Surrogate-model predictions

We ran estimated HSE06 on the first-neighbour pair formed by substitutional Li on the Hf site and a single C atom replacing Hf in monoclinic HfO2 (P21/c) (remark: shallow levels aren't counted) and found that its transition level above valence band (-1/-3) is 1.95 eV.